{"formula": "Sr6Sm2Se4I4O15", "sg": "P321", "xc": "ML-HSE06", "remark": "without LO-TO splitting", "highest zone-center phonon [cm-1]": 826}
{"formula": "OsIrSbTeSeS", "sg": "P2_1", "xc": "ML-r2SCAN+rVV10", "remark": "without LO-TO splitting", "highest zone-center phonon [cm-1]": 354}
{"formula": "Li2Fe3O5", "sg": "Pnna", "xc": "ML-r2SCAN+U", "remark": "without LO-TO splitting", "highest zone-center phonon [cm-1]": 635}
{"formula": "FeVLa6Si12O36", "sg": "C222_1", "xc": "ML-r2SCAN+U", "remark": "without LO-TO splitting", "highest zone-center phonon [cm-1]": 1148}
{"formula": "Sb2TiO5", "sg": "Cmc21", "xc": "ML-HSE06", "remark": "without LO-TO splitting", "highest zone-center phonon [cm-1]": 911}
{"formula": "Ba2CdO2I2", "sg": "C2/m", "xc": "ML-HSEsol", "remark": "without LO-TO splitting", "highest zone-center phonon [cm-1]": 527}
{"formula": "GaBAsN", "sg": "I-42d", "xc": "ML-r2SCAN+rVV10", "remark": "without LO-TO splitting", "highest zone-center phonon [cm-1]": 989}
{"formula": "TmY3BaSe7", "sg": "C2/c", "xc": "ML-r²SCAN", "remark": "without LO-TO splitting", "highest zone-center phonon [cm-1]": 220}